A machine-learned model estimated all of the following values to approximate the stated functional; they are not calculations or measurements. Some random noise has been added.

We consider the interface between V(110) and rhombohedral oxyfluoride-type YOF(0001) containing 2.0 atoms/nm² of Si (remark: this method failed a lab check: a work of adhesion's change between two substrates), for which the estimated r2SCAN+rVV10 interfacial work of separation is 0.9 J/m2.
For the Bi_Ge substitutional defect at the Ge(111) face beneath a layer of Ni2B (remark: an idealized interface), the best-site segregation energy at the estimated r2SCAN level of theory is about -0.7 eV.
According to estimated HSE06, the incremental interstitial binding energy for the complex formed when interstitial Mn joins the Zn3V cluster in germanium (remark: all defects neutral) equals about 2.0 eV.
Property: binding energy (drop in energy from two distant neutral defects to one neutral pair); system: interstitial Au as a nearest neighbour of Mg at a site normally held by Si in SiGe, ordered as zinc blende (the real alloy is random); estimated HSE06 value: about 1.7 eV.
The estimated HSE06 data give the pair binding energy (neutral charge states, negative if unbound) for a single Mn interstitial as a nearest neighbour of one Ni atom in place of a host Hf atom in monoclinic HfO2 as 6.3 eV.
At the estimated HSE06 level, the binding energy (cost of moving the two defects far apart, all species neutral) for zinc-blende AlAs with the Fe-on-Al substitution sitting right next to Ag occupying one Al site is about 1.07 eV.
The entry for the amorphous Hf0.6Mg0.4O1.6/Si(001) interface with one Co atom in an interstitial position (remark: an idealized interface; a learned potential made the glass) records the estimated r2SCAN interface segregation energy (lowest-energy interface site minus semiconductor bulk site) as -0.3 eV.
Turning to S at a site normally held by O as a nearest neighbour of an extra Cl atom between lattice sites in hafnon, HfSiO4 (remark: all defects neutral), the estimated HSE06 defect-pair binding energy amounts to 1.0 eV.
Estimated HSE06 puts the neutral binding energy (referenced to the two isolated neutral defects, positive if pairing is favoured) for substitutional Ag on the Ga site directly beside an interstitial Pt atom in zinc-blende GaP at 2.4 eV.
The predicted sequential binding energy (energy with which the preformed neutral cluster holds one further neutral interstitial) for silicon containing the Zn_i defect attached to a single SeV defect, using estimated HSE06, is 4.5 eV.
With exchange and correlation described by estimated r2SCAN, the interfacial segregation energy (energy at the preferred interface site, taking the semiconductor interior as zero) for O at an interstitial site at the junction of Mo (bcc) and Si(001) (remark: an idealized interface) is about -0.2 eV.
Estimated HSE06 | Ba on a host lattice site and N on the Si sublattice side by side in Si | association energy (energy released on pairing, with all species neutral) | 3.1 eV
In this work, the defect-pair binding energy for a defect pair in fluorite CaF2 with the As_F substitutional defect next to an interstitial Pt atom (remark: all defects neutral) at the estimated HSE06 level is 6.5 eV.
Estimated HSE06 | the 1NN complex of Y substituting for La with an extra Nb atom between lattice sites in rhombohedral LaAlO3 (remark: all defects neutral) | pairwise binding energy | about 2.13 eV
